Zn$_{18}$Al$_5$Sc$_5$Zr$_4$Sr (#17) by ML-r²SCAN -> shear modulus 60 GPa
CoTa$_5$ (#12) by ML-r²SCAN -> formation enthalpy -0.03 eV per atom
nickel chromite (NiCr$_2$O$_4$) (#96) by ML-r²SCAN+U and HSE06 -> static dielectric constant ε$_0$ 9.5
AlCdAsSe (#160) by ML-r²SCAN+rVV10 -> average LTC at room temperature excluding isotope scattering, from r2SCAN Boltzmann transport calculations 11.1 W/m-K